Neither calculated nor measured, every value below is a machine-learned model's estimate of what the named method would find. Some random noise has been added.

ML-HSE06 binding energy for the nearest-neighbour configuration of one Ta atom in place of a host W atom and a single Ta atom replacing W in bulk 2H-WSe2 (remark: all defects neutral): 0.25 eV.
For the interstitial trapping energy of the N interstitial bound to a vacancy whose nearest neighbours include one P in germanium (remark: all defects neutral), ML-HSE06 yields 3.5 eV.
Estimated dopant segregation energy (positive if the dopant prefers the semiconductor interior to every interface site) for Ag at an interstitial site at the interface of HfRh on Si(001) (remark: an idealized interface) (ML-r2SCAN): about -2.4 eV.
Our ML-r2SCAN+rVV10 estimate of the work of separation (relaxed, with the impurity staying on whichever surface gives the lower energy) for TaN-ended ε-Fe2N-type Ta2N(-12-11) coated with Li(110), with Si impurities at 9.8e14 cm⁻² at the boundary (remark: this method has passed no lab check, and failed one on pairs that react) is about 2.1 J/m2.
In the case of an extra C atom on the monolayer paired with the Li adatom at nearest-neighbour distance in monolayer MoS2, the pair binding energy (neutral charge states, negative if unbound) from ML-HSE06 is 2.0 eV.
If you need the pairing energy (isolated neutral defects minus neutral pair, positive if bound) for an extra O atom between lattice sites and the Na-on-Sc substitution side by side in bixbyite Sc2O3, ML-HSE06 gives 0.12 eV.
The segregation energy (dopant energy at the best interface site minus that inside the semiconductor) that ML-r2SCAN assigns to interstitial Sc at the buried interface of Ti (hcp)-covered Si(001) (remark: an idealized interface) is about -2.7 eV.
In ML-r2SCAN, the best-site segregation energy associated with the Pt interstitial at the Pt (fcc)/Si(111) interface (remark: an idealized interface) is -2.4 eV.
Density functional theory with ML-r2SCAN+rVV10 puts the interfacial work of separation for the V(110)/PbF2(111) (fluorite structure) interface after the addition of F at an areal density of 11.1 nm^-2 (remark: this method failed a lab check: a work of adhesion's change between two substrates) at about 1.0 J/m2.
The ML-HSE06 prediction for the neutral complex binding energy of one Cu atom in place of a host Zn atom and the H-on-Se substitution in adjacent positions in the zinc-blende ZnSe lattice is 1.3 eV.
The ML-HSE06 functional places the pair dissociation energy (energy needed to split the neutral pair into isolated neutral defects) for a defect pair in Sc2O3 with the Ni interstitial next to a single Nb atom replacing Sc at 0.63 eV.
Note that the ML-HSE06 pair dissociation energy (energy needed to split the neutral pair into isolated neutral defects) for silicon containing substitutional P on the Si site and Mn on a host lattice site as nearest neighbours is about 2.1 eV.
Modelling the nearest-neighbour configuration of a single N interstitial and the Zr interstitial in zinc-blende CdTe with ML-HSE06, one finds that the neutral-pair binding energy (positive when the pair is more stable than its separate neutral parts) is 4.1 eV.
Estimated work of separation (relaxed, with the impurity staying on whichever surface gives the lower energy) for an interface holding F at an areal density of 5.9 nm^-2 between Au(001) and rutile-type IrO2(100) (remark: this method has passed no lab check, and failed one on pairs that react) (ML-r2SCAN+rVV10): about 1.8 J/m2.
The ML-HSE06 data give the trapping energy (energy released when the neutral cluster binds one more neutral interstitial) for the defect in Si (Fd-3m) made by adding Pd at an interstitial site to the vacancy-centred B3V cluster as 3.2 eV.
